Surrogate-model predictions

{"compound": "CuInS2 (101) on SrGd2O4 (001)", "method": "ML-predicted r²SCAN+rVV10", "work of separation [J/m²]": 0.76}
{"compound": "Ti2AlN (0001) on CoAl (110)", "method": "ML-predicted r²SCAN+rVV10", "work of separation [J/m²]": 4.79}